Rough figures, taken from calculations and perturbed at random.

We consider Cu interstitial migration in θ-aluminum oxide (+1 charge state), for which the approximate r2SCAN upper bound on the migration barrier (within the (2 0 -1) plane) is 1.8 eV.
Approximate r2SCAN+rVV10 | W (110)/Si-ended W5Si3 (110) | work of separation | about 4.36 J/m²
For B in place of Ge or Si at the interface of Si0.75Ge0.25 on Si(110) (1.19×10¹⁴ per cm²) (remark: the alloy is an ordered stand-in), approximate r2SCAN gives the segregation energy (from the interior of Si0.75Ge0.25) as about 0.0 eV.
Here the binding energy (positive if they attract) (between neutral defects) for Te_Si-Zn_Si in diamond cubic silicon is given by approximate HSE06 as 3.13 eV.
This section concerns MnAs on Si(110) (remark: this method failed its lab check), whose hole barrier in approximate r2SCAN with HSE06 band edges is about 0.36 eV.
The table lists the approximate r2SCAN metastable transition level above valence band (+5/+4) for N on O's site next to a vacancy of O in HfO2 (Pca21) (remark: N_O–v_O(+5) may not be converged; a level of N_O–v_O may be missing) as 0.63 eV.
With exchange and correlation described by approximate HSE06, the valence band offset (Si0.75Ge0.25 less Si) for the interface of Si0.75Ge0.25 on Si(110) (remark: the alloy is an ordered stand-in) is 0.4 eV.
For Be_Ga-C_O in beta-gallium(III) oxide, approximate r2SCAN gives the binding energy (positive if they attract) (Be_Ga(-1) + C_O(-1) → Be_Ga–C_O(-2)) as about -1.29 eV.
According to approximate r2SCAN+rVV10, the work of separation for hexagonal NiAs (10-10) deposited on GaSe (0001) [P63/mmc] (remark: this method failed a lab check: work of separation) equals about 0.25 J/m².
With approximate r2SCAN, the segregation energy (from the interior of Si0.5Ge0.5) for the Si0.5Ge0.5/Si(111) heterojunction with Mg on an interfacial Ge or Si site (sheet concentration of 0.65×10¹⁴ atoms/cm²) (remark: the alloy is an ordered stand-in) is 0.0 eV.
For the β-Al1.25Ga0.75O3/β-Al1.5In0.5O3 heterojunction, strained to β-Ga2O3 (010) (remark: this method failed a lab check: barrier for holes), we find the approximate dielectric-dependent hybrid+SOC hole barrier from the first layer into the second to be 0.23 eV.
Note on a (31-40) grain boundary in Ru with C in hole 2 and its roomy atom taken out and its tight atom taken out: segregation energy per defect with approximate r2SCAN is about -1.70 eV.
